Estimates, from a fitted model

For each compound: ML-estimated electron affinity [eV]; ML-estimated total thermal conductivity [W/(m K)]; ML-estimated band gap [eV]
K4ZnCdSe2S2, 1.73 1.14 2.89
BiTi4RbS4N4 (P21212, No. 18), 3.49 2.05 1.01
BeNa6Se4, 1.48 1.57 3.10
CdKSe3C3N3, 2.58 1.34 3.72
Ge3H4S5, 3.10 2.33 3.42
Na3Ba6P5, 1.79 1.14 1.31
Sc1.12Sn0.88N2, 3.06 18.1 1.43
KGa, 1.54 2.54 0.88
CaS0.8Se0.2, 2.15 8.6 4.21
HgCr3K3S7, 3.50 1.36 1.56
GaLiSr2Te2Se2, 3.62 0.98 1.84
Co2NaF7, 5.75 2.63 2.56
Cd3Na2Cl2O7, 2.55 1.32 4.10
EuBr1.4Cl0.6, 2.76 0.94 3.33
Cd3H8Pb14N10O6, 3.13 1.41 1.78
F, 4.35 2.33 6.13
Mg3P1.6Sb0.4, 3.24 2.47 1.27
Ga5Cd4Na5Te2Se12, 3.54 0.72 2.29
SnH5CN2Cl3, 3.41 1.09 3.42
Mg2Ca2Na2Si2N6, 0.26 3.56 3.73
GaGe4In3, 3.91 8.9 0.52
Mg2SeS, 2.87 4.51 4.67
Ga0.67Te0.4Se1.6, 4.33 1.04 1.77
Tl3Sm3CaTe6Se, 3.30 0.56 1.01
DyBeCl5, 2.53 1.15 6.61
C0.3S0.7, 3.13 4.04 3.53
NCl3, 3.99 1.58 3.74
Fe2S3, 4.41 5.1 0.82
Tl2Re2.85Rh0.15Se6, 4.27 0.87 0.73
Zn1.6Sn0.4N2, 4.04 15.6 1.49
GeP6H4C4O4, 3.40 3.24 3.17
Rb0.98Cs0.02Br, 0.79 2.34 7.04